| formula | symmetry | system | method | remark | result |
|---|---|---|---|---|---|
| BaGaCu6 | Fm-3m | - | ML-r2SCAN | - | E$_f$ 0.04 eV/atom |
| monoclinic Dy$_3$SnSe$_2$ (10-1) surface | C2/c | - | ML-r2SCAN+rVV10 | - | workfunction 3.31 eV |
| V3Cu | P2/m | - | ML-r2SCAN | - | E$_f$ 0.03 eV/atom |
| monoclinic Bi$_3$GaTa$_{12}$O$_{36}$ | Cm | - | ML-r2SCAN | without LO-TO splitting | highest optical phonon frequency at Γ 968 cm-1 |
| hexagonal Ba$_4$Nb$_2$O$_9$ | P-6 | neutral vacancy on the Ba sublattice (VBa), Ba-rich | ML-r2SCAN | - | defect formation energy 8.22 eV |
| triclinic IrSO$_4$ (010) surface | P1 | from the bulk band edges | ML-HSE06 | - | ionization potential (IP) 7.55 eV |
| orthorhombic CsRb$_2$AlAs$_2$ | Ibam | - | ML-r2SCAN+rVV10 | - | hole effective mass m$_p$* 1.15 m₀ |
| hafnium nitride (100) contact to monolayer WSi$_2$N$_4$ | - | - | ML-r2SCAN+rVV10 | - | work of separation without relaxation 0.70 J/m^2 |